Neural-network predictions for possibly hypothetical materials:

| formula | space group | case | theory | remark | result |
|---|---|---|---|---|---|
| a-Hf$_{0.89}$Ta$_{0.08}$La$_{0.03}$O$_{2.02}$ | - | - | ML-r²SCAN | a learned potential made the glass | static k value 19.6 |
| Pd$_2$Ga/InAlP$_2$(001) | - | - | ML-r2SCAN with HSE06 band edges | this method failed a lab check | φ$_{Bn}$ 1.25 eV |
| tetragonal Ge$_2$Pt$_7$Ti | I4/mmm | - | ML-r²SCAN | - | ΔH$_f$ -0.63 eV/atom |
| B-terminated ScB$_2$(11$\bar{2}$1) covered by La(111) | - | - | ML-r2SCAN+rVV10 | this method failed a lab check | reversible work per unit area to separate the interface into two free surfaces 3.60 J m⁻² |
| monolayer SnO on Zn(0001) | - | - | ML-r2SCAN+rVV10 with HSE06 band edges | this method failed a lab check | φ$_{Bn}$ 1.63 eV |
| (10-1)-oriented CoSiBRu2Rh2W surface | P1 | - | ML-r²SCAN | - | vacuum work function 4.66 eV |
| monoclinic CdO$_7$S$_2$(11$\bar{1}$) slab | P2$_1$/c | - | ML-r²SCAN | - | surface energy σ 0.31 J m⁻² |
| FeAsO3 | P31m | at 300 K | ML-r2SCAN+U | - | isotopically pure κ$_{ph}$ 8.2 W/(m·K) |
| triclinic GaGeLiO$_6$Ti | P1 | - | ML-r²SCAN | - | m$_h$ 4.3 m_e |
| junction between β-Al$_{1.5}$In$_{0.25}$Ga$_{0.25}$O$_3$ and β-AlIn$_{0.5}$Ga$_{0.5}$O$_3$ grown on β-AlIn$_{0.5}$Ga$_{0.5}$O$_3$(001) | - | - | an ML model of a dielectric-dependent hybrid+SOC | this method failed a lab check | CBO (β-AlIn$_{0.5}$Ga$_{0.5}$O$_3$ − β-Al$_{1.5}$In$_{0.25}$Ga$_{0.25}$O$_3$) -0.68 eV |
| monoclinic Rb$_2$S$_4$SbY | P2/m | - | ML-r2SCAN+rVV10 | - | m$_h$ 0.71 m_e |
| Sb$_2$Te$_3$(0001)/BaO$_2$H$_2$(001) stack | - | - | ML-r2SCAN+rVV10 | this method failed a lab check | work per unit area to separate the interface into two free surfaces 0.27 J m⁻² |
| Ga2LuAsTe2Se | Cm | - | ML-r2SCAN+rVV10 | - | ΔH$_f$ -0.84 eV/atom |
| cubic Cu | Fm$\bar{3}$m | Mn in dilute solid solution | ML-r²SCAN | - | solution energy relative to the elemental solute 0.16 eV |
| monoclinic CsF$_2$K | C2/c | - | ML-r²SCAN | - | m$_h$ 6.1 m_e |
| rhombohedral O$_6$ScSr$_2$Te(01$\bar{1}$2) slab | R$\bar{3}$ | - | ML-r²SCAN | - | vacuum work function 3.08 eV |
| Sc2SnB2 | Cmmm | - | ML-r²SCAN | - | ΔH$_f$ -0.73 eV/atom |
| cubic GaIn$_3$P$_4$ | P$\bar{4}$3m | interstitial In (In$_{i}$) diffusion, ion charge: 3, path: the easiest | ML-HSE06 on a learned potential's paths | - | activation barrier for hopping 0.94 eV |
| a-Te$_{0.57}$Ti$_{0.43}$O$_2$ | - | - | ML-r2SCAN+rVV10 | a learned potential made the glass | gravimetric density 4.90 g/cm^3 |
| Zr4C3 | P2/c | (32-1) surface | ML-r²SCAN | - | surface energy σ 1.91 J m⁻² |
| Hf-terminated HfB$_2$(0001) covered by Co(0001) | - | - | ML-r2SCAN+rVV10 | this method failed a lab check | reversible work per unit area to separate the interface into two free surfaces 5.00 J m⁻² |
| monoclinic MoO$_4$Rb$_2$ | - | - | ML-HSE | without LO-TO splitting | highest optical phonon frequency at Γ 926 1/cm |
| junction between AlAs$_{0.3125}$Sb$_{0.6875}$ and Al$_{0.8125}$Ga$_{0.1875}$Sb grown on InAs(001) | - | - | ML-HSE06+SOC | this method failed a lab check | CBO (Al$_{0.8125}$Ga$_{0.1875}$Sb − AlAs$_{0.3125}$Sb$_{0.6875}$) 0.19 eV |
| rhombohedral CaO$_{14}$Pb$_3$Ru$_4$ | R$\bar{3}$m | - | ML-DFT-LDA | - | bulk modulus B 182 GPa |